Crystal	Space group	Case	Method	Work function [eV]
Fe₄Co₄Ni₅(100) surface	I4/m	-	ML-r2SCAN meta-GGA	4.35
Co9Cu12Si4	I4/mmm	(001) surface	ML-r2SCAN meta-GGA	4.46
IrGeAs(110) surface	Pmn2₁	-	ML-r2SCAN meta-GGA	4.84
YCu₃Ge₂(0001) surface	P3̄m1	-	ML-r2SCAN meta-GGA	4.19
LaCo₂InAl(112) surface	I4̄m2	-	ML-r2SCAN meta-GGA	3.77
Rb₂Pd₅Zn₃(100) surface	Ibam	-	ML-r2SCAN meta-GGA	2.87
Sc₄CuAl₃(110) surface	P4/mmm	-	ML-r2SCAN meta-GGA	3.81
Y₆Rh₂O(411̄) surface	P2₁/c	-	ML-r2SCAN meta-GGA	3.13